Surrogate-model predictions

formula  space group  system  theory  remark  result
tetragonal germanium dioxide  -  defect pair of Sb at the Ge position and Nb at the Ge position  ML-estimated hybrid DFT (HSE06)  -  complex binding energy (energy released on pairing) for Nb(Ge)^{+} + Sb(Ge)^{+} + 2 e⁻ ⇌ (Nb(Ge)–Sb(Ge))^{0} -0.2 eV
gallium nitride (GaN)  -  defect pair of Li at the Ga position and Hf at the Ga position  ML-hybrid DFT (HSE06)  -  complex binding energy (energy released on pairing) for Hf(Ga)^{+} + Li(Ga)^{2-} ⇌ (Hf(Ga)–Li(Ga))^{-} 1.19 eV
m-zirconia  -  defect pair of an interstitial C atom and Sc at the Zr position  surrogate hybrid DFT (HSE06)  -  complex binding energy (energy released on pairing) for neutral defects 3.12 eV
diamond (carbon)  -  defect pair of a Ti substitutional and a B substitutional  ML-estimated hybrid DFT (HSE06)  shallow levels aren't counted  E_CBM - E(+/0) 4.64 eV
3C-SiC  F-43m  Ca on C's site next to Pd on C's site  ML-hybrid DFT (HSE06)  shallow levels aren't counted  E(+/0) - E_VBM 1.03 eV
h-BN  P63/mmc  O on N's site next to interstitial K  ML-hybrid DFT (HSE06)  shallow levels aren't counted  E_CBM - E(+/0) 2.05 eV
baddeleyite-type hafnium oxide  -  defect pair of N at the O position and Be at the Hf position  surrogate hybrid DFT (HSE06)  -  complex binding energy (energy released on pairing) for Be(Hf)^{2-} + N(O)^{2+} ⇌ (Be(Hf)–N(O))^{0} 2.54 eV
rhombohedral LaAlO3  R-3c  Li on La's site next to interstitial Ni  estimated hybrid DFT (HSE06)  -  complex binding energy (energy released on pairing) for Li(La)^{2-} + Ni(i)^{2+} ⇌ (Li(La)–Ni(i))^{0} 2.05 eV
α-alumina  R-3c  defect pair of an interstitial Cu atom and P at the O position  ML-estimated hybrid DFT (HSE06)  shallow levels aren't counted  E(3+/2+) - E_VBM 1.7 eV
wurtzite AlN  P63mc  Sc on Al's site next to interstitial Li  ML-predicted hybrid DFT (HSE06)  -  complex binding energy (energy released on pairing) for EF at the CBM 0.85 eV
silicon (Si)  -  migration of the Sr(Si)–V(Si) pair, neutral  surrogate DFT (r2SCAN)  -  migration barrier 2.59 eV
α-quartz SiO2  P3221  Ag on Si's site next to C on O's site  surrogate hybrid DFT (HSE06)  shallow levels aren't counted  E_CBM - E(-/2-) 2.22 eV
hexagonal lanthanum oxide  P-3m1  defect pair of Se at the O position and S at the O position  ML-predicted hybrid DFT (HSE06)  shallow levels aren't counted  E(6+/4+) - E_VBM 1.25 eV
bixbyite In2O3  Ia-3  Cd on In's site next to Ti on In's site  estimated hybrid DFT (HSE06)  -  complex binding energy (energy released on pairing) for Cd(In)^{-} + Ti(In)^{+} ⇌ (Cd(In)–Ti(In))^{0} 0.55 eV
beta-gallium oxide  -  defect pair of Mo at the Ga position and In at the Ga position  ML-predicted hybrid DFT (HSE06)  -  complex binding energy (energy released on pairing) for In(Ga)^{0} + Mo(Ga)^{3+} ⇌ (In(Ga)–Mo(Ga))^{3+} -0.08 eV
beta-silicon nitride  P6_3/m  defect pair of an interstitial Cr atom and a vacancy on the Si sublattice  ML-hybrid DFT (HSE06)  -  complex binding energy (energy released on pairing) for V(Si)^{-} + Cr(i)^{2+} ⇌ (V(Si)–Cr(i))^{+} 5.03 eV